Rough figures, taken from calculations and perturbed at random.

Within approximate r2SCAN, the solute segregation energy ΔE$_{seg}$ referenced to a bulk-like site in Ge for substitutional C on Ge or Si sites at the Ge/Si$_{0.25}$Ge$_{0.75}$(001) interface (impurity sheet density 0.79×10¹⁴ cm⁻²) (remark: the alloy is an ordered stand-in) comes to -0.12 eV.
Approximate HSE06 puts the metastable (+1/+2) CTL below the CBM for the Si$_\text{N}$–Si$_\text{N}$ center in beta-silicon nitride at 4.2 eV.
[approximate r²SCAN with HSE06 band edges] The barrier height Φ$_{Bn}$ for YIn on a Ge(110) substrate (remark: this method failed its lab check) is 0.71 eV.
When 1L ZrS$_3$ supported on TiS$_2$ (remark: this method failed a lab check: a barrier's change between two contacts, against spectra) is treated with approximate r²SCAN+rVV10 with HSE06 band edges, the barrier height Φ$_{Bp}$ is 0.53 eV.
Going by approximate HSE06, the (+2/+3) CTL above the VBM for the Si$_\text{Hf}$–W$_\text{Hf}$ center in m-hafnia should be -0.4 eV.
Question: For the C$_\text{Si}$–C$_\text{Si}$ center in β-silicon nitride (No. 176), what is the complex binding energy (C$_\text{Si}^{0}$ + C$_\text{Si}^{0}$ ⇌ (C$_\text{Si}$-C$_\text{Si}$)$^{0}$, positive if bound) in approximate r2SCAN? Answer: about 0.13 eV.
The approximate dielectric-dependent hybrid + SOC number for the conduction band lineup (BaSnO$_3$ measured from BaHf$_{0.75}$Ti$_{0.25}$O$_3$) of BaHf$_x$Ti$_{1-x}$O$_3$ (x = 0.75)/BaSnO$_3$, pseudomorphic on BaHf$_{0.75}$Ti$_{0.25}$O$_3$(001) (remark: this method failed a lab check: barrier for electrons) is -1.61 eV.
Result for vacancy-mediated S diffusion on the O sublattice in tetragonal STO (2+ charge state), approximate r2SCAN level, migration barrier for 3D percolation: 0.80 eV.
For a system consisting of C on As's site next to Se on As's site in zinc-blende GaAs (F-43m), the approximate HSE06 complex binding energy (neutral pair from neutral constituents, positive if bound) is about 1.0 eV.
